ML estimates for real and hypothetical materials (not calculations)

Ti host with Rh solute at T = 600 K / ML-r2SCAN / grain-boundary segregation free energy ΔG_seg -0.5 eV
La in Ag at 650 K / ML-r2SCAN / grain-boundary segregation free energy ΔG_seg -0.9 eV
Ni host with I solute at T = 600 K / ML-r2SCAN / grain-boundary segregation free energy ΔG_seg -1.3 eV
Cu host with Ca solute at T = 500 K / ML-r2SCAN / grain-boundary segregation free energy ΔG_seg -1.4 eV
Mo host with Mg solute at T = 600 K / ML-r2SCAN / grain-boundary segregation free energy ΔG_seg -0.5 eV
Ir in Pt at 500 K / ML-r2SCAN / grain-boundary segregation free energy ΔG_seg 0.0 eV
Ti host with B solute at T = 600 K / ML-r2SCAN / grain-boundary segregation free energy ΔG_seg -0.4 eV
W host with Sb solute at T = 550 K / ML-r2SCAN / grain-boundary segregation free energy ΔG_seg -1.8 eV
Cu host with P solute at T = 750 K / ML-r2SCAN / grain-boundary segregation free energy ΔG_seg -0.8 eV
Ni host with Nb solute at T = 600 K / ML-r2SCAN / grain-boundary segregation free energy ΔG_seg -0.6 eV
Ga in Ir at 700 K / ML-r2SCAN / grain-boundary segregation free energy ΔG_seg -0.4 eV
Tl in Ta at 850 K / ML-r2SCAN / grain-boundary segregation free energy ΔG_seg -0.5 eV
Pt host with In solute at T = 500 K / ML-r2SCAN / grain-boundary segregation free energy ΔG_seg -0.2 eV
Ni host with H solute at T = 850 K / ML-r2SCAN / grain-boundary segregation free energy ΔG_seg -0.3 eV
Pd host with Sb solute at T = 900 K / ML-r2SCAN / grain-boundary segregation free energy ΔG_seg -0.3 eV
Cu host with Te solute at T = 700 K / ML-r2SCAN / grain-boundary segregation free energy ΔG_seg -0.9 eV
Mo host with Na solute at T = 450 K / ML-r2SCAN / grain-boundary segregation free energy ΔG_seg -1.2 eV
selenium in hexagonal close-packed cobalt at 500 K / ML-r2SCAN / grain-boundary segregation free energy ΔG_seg -0.7 eV
Al host with W solute at T = 650 K / ML-r2SCAN / grain-boundary segregation free energy ΔG_seg -0.4 eV
Co host with Rh solute at T = 650 K / ML-r2SCAN / grain-boundary segregation free energy ΔG_seg -0.2 eV
silicon in hexagonal close-packed cobalt at 600 K / ML-r2SCAN / grain-boundary segregation free energy ΔG_seg -0.3 eV
Pt host with I solute at T = 800 K / ML-r2SCAN / grain-boundary segregation free energy ΔG_seg -1.0 eV
Pt host with O solute at T = 800 K / ML-r2SCAN / grain-boundary segregation free energy ΔG_seg -0.5 eV
Al host with Zn solute at T = 750 K / ML-r2SCAN / grain-boundary segregation free energy ΔG_seg -0.2 eV